Estimates, from a fitted model

compound | ML-estimated band gap [electronvolts]
ZnSc2Te4: 0.59
Ga0.78In0.22As0.173Sb0.827: 0.54
CaS0.02Se0.98: 4.08
Cs3Rb4Na2Ce3Cl18: 3.66
Ba2Hf6BCl17: 1.70
B2Mo0.2Pb6W0.8O12: 2.92
RbNiI3: 1.48
Mn0.01Al1.99O3: 7.08
GePb2S3: 1.29
SbNiS2: 0.80
Ag3Hg2In3S8: 1.61
Tl2Hg2.85Zn0.15Se4: 1.48
NaLaS0.25O1.75: 4.25
NaTbO2: 5.56
Sm0.8Gd0.2F3: 8.82
PrYO3: 5.32
Br1.9Cl0.1: 2.03
Y0.08Al0.92AgGeSe4: 2.16
AlEu3S6: 1.66
Li6Co2CuB2O10: 2.22
Ag2In2SiTe6 (Cc): 1.10
P3O4F (P2/c): 5.79
Ca3InPS7: 3.00
Cs0.01Rb0.99PO6: 5.35
Gd2SSe2: 2.03
CoCN1.2O0.8: 2.75
Co2B5SbO12: 3.28
K0.5Na0.5SbP2S6: 2.64
Yb(BS2)2: 1.88
AlCdCu0.05Ag0.95Te3: 1.82
Li0.46Ag0.54SbTe2: 0.34
KEu3P2Se10: 1.41